## monoclinic Ca3HgTi4O12 in P2_1/m, monoclinic
ML-HSE06, on the structure from r2SCANh results
high-frequency dielectric constant (HSE06): 5.3

## Zn3Ni13O16 in P4/mmm
ML-HSE06, on the structure from r2SCAN+U results
high-frequency dielectric constant ε_∞: 4.8